Sr2PaLaAs4 (space group P2/m) / ML-r2SCAN+rVV10 / effective mass of electrons: 0.50 m₀
triclinic Sr5Nb2O10 (strontium niobium oxide) (space group P1, No. 1) / ML-r2SCAN+rVV10 / effective mass of electrons: 2.05 m₀
rhombohedral Ce2GeCl2 (space group R-3m, No. 166) / ML-r2SCAN+rVV10 / effective mass of electrons: 0.60 m₀
monoclinic LiPaTeS2 (space group P21/m, No. 11) / ML-r2SCAN / effective mass of electrons: 11.0 m₀
monoclinic Cd8FeSiAg2Te11S (space group Pc, No. 7) / ML-r2SCAN / effective mass of electrons: 0.96 m₀
RuSeF2 (space group P21) / ML-r2SCAN / effective mass of electrons: 1.92 m₀
hexagonal Cs3Te2S (space group P-62m, No. 189) / ML-r2SCAN+rVV10 / effective mass of electrons: 0.42 m₀
triclinic SrFe2B28 (strontium iron boride) (space group P1, No. 1) / ML-r2SCAN / effective mass of electrons: 1.49 m₀
C2H4S2N2 (space group P21/c) / ML-r2SCAN+rVV10 / effective mass of electrons: 2.07 m₀
BaMg2MnTe4 (space group Cmcm) / ML-r2SCAN+rVV10 / effective mass of electrons: 0.64 m₀
trigonal Mg2In2Te5 (magnesium indium telluride) (space group P-3m1, No. 164) / ML-r2SCAN+rVV10 / effective mass of electrons: 0.144 m₀
rhombohedral KScO2 (potassium scandium oxide) (space group R-3m, No. 166) / ML-r2SCAN / effective mass of electrons: 0.94 m₀
triclinic BaSrCuH4F (space group P-1, No. 2) / ML-r2SCAN+rVV10 / effective mass of electrons: 0.88 m₀
trigonal Sr2Ce6MnC9N20 (space group P3c1, No. 158) / ML-r2SCAN / effective mass of electrons: 22.6 m₀
monoclinic NaLiPuS3 (sodium lithium plutonium sulfide) (space group P21/m, No. 11) / ML-r2SCAN / effective mass of electrons: 12.4 m₀
trigonal Y3Co5SiO14 (space group P3, No. 143) / ML-r2SCAN / effective mass of electrons: 3.7 m₀
monoclinic Bi2(WO4)3 (space group C2/c, No. 15) / ML-r2SCAN / effective mass of electrons: 2.38 m₀
BaPbSiS4 (space group P21/m) / ML-r2SCAN+rVV10 / effective mass of electrons: 0.71 m₀
MnHfN2 (space group Pna21) / ML-r2SCAN / effective mass of electrons: 0.90 m₀
monoclinic Cs4AgIBr2 (space group P2/m, No. 10) / ML-r2SCAN+rVV10 / effective mass of electrons: 0.68 m₀
monoclinic C8H12ClNO2 (space group Cc, No. 9) / ML-r2SCAN+rVV10 / effective mass of electrons: 6.5 m₀
monoclinic K3La2USe6 (potassium lanthanum uranium selenide) (space group C2/m, No. 12) / ML-r2SCAN+rVV10 / effective mass of electrons: 0.62 m₀
monoclinic BaAs2F8 (space group C2/m, No. 12) / ML-r2SCAN+rVV10 / effective mass of electrons: 1.62 m₀
monoclinic P(SeH)Se (space group P21/m, No. 11) / ML-r2SCAN+rVV10 / effective mass of electrons: 0.58 m₀